Task: estimate the ML-optB86b-vdW result for orthorhombic GaSn2Ba6 (space group #69).
Answer: net magnetic moment μ 0.001 μB per atom

Q: What does ML-r²SCAN give for Zn2Fe2O5 (space group P-4m2)?
A: The net magnetic moment μ is 0.001 μB per atom.